Estimates, from a fitted model

Columns: ML-estimated volume per atom [Å³]; ML-estimated formation enthalpy [eV/atom]; ML-estimated modulus of elasticity [GPa]; ML-estimated room-temperature thermal conductivity [W/(m K)]; ML-estimated Debye temperature [K]
As0.1P0.9NCl2 [Pnma, #62] 23.6 -0.68 14.1 1.69 180
HoHfSi2 18.71 -0.87 187 19.3 380
barium cobalt hydride BaCoH6 10.90 -0.29 50.0 2.32 310
potassium nickel aluminum fluoride K2NiAlF7 13.27 -3.20 96 2.91 470
BrFZn 19.86 -1.85 43.1 1.93 220
BeLi2O6Si2 10.24 -2.98 155 4.86 740
Ba4OPSb 33.4 -1.66 54 0.76 190
Al3As2O21P16 16.04 -1.97 53 4.51 390
PPbS4Sb 24.6 -0.40 34.4 0.80 190
La2Bi4Pd3 intermetallic [Pnma, #62] 25.0 -0.79 68 8.3 170
ErMnSi 18.31 -0.63 152 3.69 340
GeNd2O4Se 15.85 -2.90 125 2.12 350
BrCaO2P 18.51 -2.48 52 2.26 290
MgHPd 11.78 -0.45 89 46.6 310
Hf0.36Ho0.64As1.59Se0.39 20.9 -1.22 113 5.5 270
EuPrAg0.7Cu0.3S3 23.2 -1.87 76 1.06 250
K2Ca3Se4O16 15.16 -1.80 53 1.73 320
rubidium iron oxide Rb3FeO3 20.3 -1.64 37.2 1.30 230
DyRb3S7Si2 27.3 -1.52 34.5 0.71 220
Ge2IPr3S8 24.5 -1.52 61 0.86 250
SrH2MnN3 12.03 -0.50 72 2.79 370
AsCeGe3 21.3 -0.62 110 4.78 270
sodium gallium copper selenide Na2Ga3CuSe6 24.2 -0.88 42.7 1.09 220
C4N2O6PV 16.63 -1.05 32.9 4.01 310
CdIn2KO12P3 13.47 -2.35 98 2.23 410
europium titanium carbide Eu4TiC4 18.67 -0.40 91 3.28 270
Na2Se2H14Cl2C6O9 11.24 -0.79 23.1 1.15 290
Ge4La4O22V5 12.21 -2.78 165 3.17 480
Cs2VH5C4F2O 14.55 -0.93 22.7 1.03 230
MgH4C6O2 10.53 -0.46 30.6 3.13 380
RbC4H2N4 16.69 0.08 8.8 1.73 150
Cu2Ta2VO8 12.14 -2.35 121 1.55 350